Throughout this document, values are a machine-learned model's estimates of what the named functional would produce, not calculations or measurements. Some random noise has been added.

The surrogate HSE06 number for the association energy (energy released on pairing, with all species neutral) of an extra F atom between lattice sites next to a vacancy left by a missing Ce atom in CeO2 (Fm-3m) is about -0.29 eV.
For Li(110) on TaN-ended ε-Fe2N-type Ta2N(-12-11) with Cl at 0.33 monolayer coverage trapped beneath the film (remark: not checked against measurements), surrogate r2SCAN gives the work of separation after relaxation as 1.81 J/m2.
The surrogate HSE06 functional places the binding energy (neutral pair relative to its separate neutral parts, positive if bound) for the Mo interstitial and a single vanadium atom replacing Si side by side in silicon at about 2.03 eV.
Going by surrogate r2SCAN, the segregation energy (energy change on moving the dopant from inside the semiconductor to its most stable interface site) for substitutional N at the SiGe(110) face beneath a layer of NbSi2 (remark: an idealized interface) should be -2.60 eV.
Our surrogate HSE06 estimate of the binding energy for Bi occupying one Se site next to substitutional Te on the Se site in monolayer MoSe2 (remark: all defects neutral) is -0.2 eV.
Surrogate r2SCAN+rVV10 predicts the relaxed work of adhesion for Pb(001) in contact with calcium hexaboride-type LaB6(111) across an interface containing 10.7 atoms of C per square nanometre (remark: this method has passed no lab check, and failed one on pairs that react) to be 0.8 J/m².
What does surrogate HSE06 give for the association energy (energy released on pairing, with all species neutral) of one Zr atom in an interstitial position and a single Pt atom replacing Si side by side in silicon? 2.12 eV.
Question: For a complex of the Bi-on-O substitution and an interstitial C atom at nearest-neighbour separation in Al2O3 (C2/m), what is the binding energy (drop in energy from two distant neutral defects to one neutral pair) in surrogate HSE06? Answer: 1.6 eV.
With the surrogate r2SCAN functional, the bulk-to-interface segregation energy for C occupying one Si site at an interface site in the RuO2/SiGe(110) stack (remark: an idealized interface) works out to about -0.93 eV.
Within surrogate r2SCAN, the segregation energy (best interface site versus semiconductor bulk, negative values favour pile-up) for the In_Si substitutional defect at the Si(111) face beneath a layer of Mg2La (remark: an idealized interface) comes to about -1.7 eV.
The relaxed separation energy per unit area that surrogate r2SCAN assigns to ε-TaN-type TaN(10-11) covered first with Mn at 6.6 atoms per nm² and then with Ag(111) (remark: not checked against measurements) is 1.9 J/m².
